Approximate values: calculated results with some random noise added.

Method: approximate DFT-r2SCAN; property: energy of partitioning from GaAs into AlAs; structure: Cu as an interstitial at the interface of AlAs on GaAs(001) (1.56×10¹⁴ per cm²); value: about -0.33 eV.
Modelling interfacial Sb occupying As or P lattice sites in the In0.5Al0.5As/InP(001) heterostructure (1.43×10¹⁴/cm²) with approximate DFT-r2SCAN, one finds that the change in the band discontinuities ΔE_v and ΔE_c (In0.5Al0.5As minus InP) is about 0.0 eV.
For C on O's site next to Mg on Zr's site in monoclinic ZrO2 (P21/c), approximate DFT-HSE06 gives the ε(2−/4−) − E_v as 3.83 eV.
For the C-La pair (C_O–La_Zr) in baddeleyite (ZrO2), the relative energy of the most stable configuration found at 4.4 Å separation (q = -3, closest pair set to zero) expected from approximate DFT-r2SCAN is about -0.5 eV.
For Be on Ga's site next to C on As's site in zinc-blende GaAs (F-43m), approximate DFT-r2SCAN gives the pair binding energy for Be_Ga^{-} + C_As^{-} → (Be_Ga-C_As)^{2-} (positive means attraction) as -0.16 eV.
Note on F on N's site next to Li on Ga's site in wurtzite GaN (P63mc): relative energy of the most stable configuration found at 3.73 Å separation (q = 0, closest pair set to zero) with approximate DFT-r2SCAN is about 1.26 eV.
For the energy on the Ga site in the first atomic layer of GaN relative to the main interface site for Al in place of Ga or In at the interface of In0.25Ga0.75N on GaN(0001) (2.85×10¹⁴ per cm²), the approximate DFT-r2SCAN value is 0.0 eV.
This section concerns Te in place of Ge or Si at the interface of Ge on Si(111) (1.95×10¹⁴ per cm²), whose dopant energy on the Si lattice site in the third Si atomic layer from the interface, relative to the primary interface site in approximate DFT-HSE06 is about 0.01 eV.
For LaOCl/ZrNCl bilayer (remark: this method failed a lab check: barrier for holes), approximate r²SCAN+rVV10 with HSE06 band edges gives the valence band offset ΔE_v (positive if lower in the top layer) as 0.12 eV.
For the pair binding energy for Fermi energy at mid-gap (positive means attraction) for the F-Mg pair (F_O–Mg_In) in bixbyite In2O3, the approximate DFT-HSE06 value is 0.7 eV.
Entry for interstitial La (La_i) diffusion in wurtzite ZnO (P63mc, #186, q = +3) (remark: In r2SCAN a form with the displaced host atom further from the guest, or the host further rearranged, lies up to 0.5 eV below the lowest compact form): approximate DFT-r2SCAN migration barrier for 3D percolation = 1.0 eV.
